Surrogate-model predictions

Formula & Theory & Remark & Work of separation [J/m²] \\
\hline
P63/mmc C(0001) on P4/nmm LaCuOSe(101) & estimated r2SCAN+rVV10 & this method failed a lab check: work of separation & 0.36 \\
Pm-3m ZrRu(111) on Pbcn W2C(010) & estimated r2SCAN+rVV10 & - & 5.02 \\
P-6m2 WN(0001) on Immm LiC(101) & estimated r2SCAN+rVV10 & this method failed a lab check: work of separation & 2.67 \\
I4/mcm W2B(001) on R-3m NaInS2(10-14) & estimated r2SCAN+rVV10 & this method failed a lab check: work of separation & 2.34 \\
TaTe4(100) grown on SrTiO3(110) & estimated r2SCAN+rVV10 & this method failed a lab check: work of separation & 0.33 \\
P-3m1 ZrTe2(0001) on Fm-3m Cs2PtCl6(111) & estimated r2SCAN+rVV10 & this method failed a lab check: work of separation & 0.19 \\
Zr2Ni(110) grown on Ta5N6(0001) & estimated r2SCAN+rVV10 & - & 4.8 \\
Cs2Se3(010) grown on NdS2(100) & estimated r2SCAN+rVV10 & - & 0.45 \\
P-6m2 NbN(10-12) on I4/mmm In(110) & estimated r2SCAN+rVV10 & - & 2.66 \\
Fd-3m Ca2Nb2O7(110) on R-3m SrZrN2(10-14) & estimated r2SCAN+rVV10 & - & 1.33 \\
Mo2N(101) grown on ScPtSb(110) & estimated r2SCAN+rVV10 & this method failed a lab check: work of separation & 3.14 \\
PaAs2(001) grown on LuRh2(100) & estimated r2SCAN+rVV10 & - & 2.82 \\